# Properties predicted by machine learning for possibly hypothetical materials (not first-principles results)

| crystal | space group | functional | electron effective mass [m_e] |
|---|---|---|---|
| Ag₃IS₃Se | R3m, No. 160 | ML-r²SCAN+rVV10 | 0.34 |